A (31-2) slab of calcium nickel platinum oxide (Ca3NiPtO6) (space group C2/c, No. 15) was studied in ML-r²SCAN+U+rVV10, where its ionization potential equals 4.25 eV.
The (0001) surface of BaAlIO6 (space group P-31c) was studied in ML-r2SCAN, where its ionization potential equals 4.05 eV.
Within ML-r2SCAN, a (010) slab of ordered CuIn0.5Ga0.5Se2 (space group Pmn2_1, No. 31) is found to have an ionization potential of 4.97 eV.
Within ML-r²SCAN+rVV10, a (100) slab of AsS2 (space group C2, No. 5) is found to have an ionization potential of 5.75 eV.
Within ML-r²SCAN+rVV10, a (110) slab of sodium vanadium oxide (NaVO3) (space group C2/c, No. 15) is found to have an ionization potential of 7.40 eV.
Within ML-r²SCAN+rVV10, the (102) surface of Ba6TeP2H4 (space group P21/c) is found to have an ionization potential of 3.16 eV.
Within ML-r2SCAN, a (110) slab of K2CdSiTe4 (space group I-42m, No. 121) is found to have an ionization potential of 3.42 eV.
Within ML-r²SCAN+rVV10, a (01-12) slab of BeIn4As4S (space group R3m, No. 160) is found to have an ionization potential of 5.17 eV.
A (20-1) slab of Ga3P2O2F11 (space group C2/m, No. 12) was studied in ML-r²SCAN+rVV10, where its ionization potential equals 7.31 eV.
Within ML-r²SCAN+rVV10, a (211) slab of CaMg(TeO3)2 (space group Pnma, No. 62) is found to have an ionization potential of 5.95 eV.
Within ML-r2SCAN, the (01-12) surface of AgAu3Sc4O8 (space group R-3m) is found to have an ionization potential of 5.13 eV.
Within ML-r2SCAN, a (100) slab of PbZn16Si7O40 (space group Cm, No. 8) is found to have an ionization potential of 6.51 eV.